1. Ti2Pt2SnSi (Pm), Al_Si defect: ML-HSE06 (remark: further charges may be stable) (0/−) defect level above the top of the valence band 0.02 eV
2. KGe3As2S8 (Pnma): ML-r2SCAN estimated energy band gap 1.38 eV